These calculated values have been blurred a little, so none is exact

wurtzite GaN, Cd_Ga substitution beside substitutional beryllium on the gallium sublattice by approximate HSE06 → binding energy (positive if they attract) (Fermi level at the conduction band's bottom) -0.54 eV